Estimates for ideal, clean interfaces

1. Co₂MnGa(110) (Fm-3m)/YSi(001) (Cmcm) stack: ML-r²SCAN+rVV10 work of separation W_sep 2.76 J m-2
2. I4/m Nb5Te4(110) on F-43m InAs(110): ML-r²SCAN+rVV10 (remark: this method failed a lab check: work of separation) work of separation W_sep 0.49 J m-2